Surrogate-model predictions

According to ML-estimated hybrid DFT (HSE06), Mg on Al's site next to S on O's site in θ-Al2O3 (C2/m) has a binding energy of the complex (positive = bound) for neutral defects of 1.63 eV. According to ML-estimated hybrid DFT (HSE06), O(C)–As(C) in 4H-SiC (P63mc, no. 186) has a binding energy of the complex (positive = bound) for (As(C)–O(C)) (q = +3) formed from As(C) (q = +1) + O(C) (q = +2) of -0.77 eV. According to ML-estimated hybrid DFT (HSE06), K(i)–Ge(Ga) in monoclinic Ga2O3 has a binding energy of the complex (positive = bound) for neutral defects of -0.17 eV. According to estimated hybrid DFT (HSE06), Zn on Ga's site next to interstitial O in zinc-blende GaSb (F-43m) has a binding energy of the complex (positive = bound) for neutral defects of 0.02 eV. According to ML-predicted hybrid DFT (HSE06), Fe(Si)–Al(Si) in Si has a binding energy of the complex (positive = bound) for EF = Ev + Eg/2 of 0.49 eV. According to surrogate hybrid DFT (HSE06), S(O)–Fe(In) in bixbyite In2O3 has a binding energy of the complex (positive = bound) for (Fe(In)–S(O)) (q = +3) formed from Fe(In) (q = +1) + S(O) (q = +2) of 1.23 eV. At the ML-predicted hybrid DFT (HSE06) level, Hf(Ga)–Cd(Ga) in GaN shows a binding energy of the complex (positive = bound) for (Cd(Ga)–Hf(Ga)) (q = 0) formed from Cd(Ga) (q = -1) + Hf(Ga) (q = +1) of 0.56 eV. At the surrogate hybrid DFT (HSE06) level, Mn(Zr)–Ge(Zr) in monoclinic ZrO2 shows a binding energy of the complex (positive = bound) for (Ge(Zr)–Mn(Zr)) (q = -4) formed from Ge(Zr) (q = -2) + Mn(Zr) (q = -2) of -0.51 eV.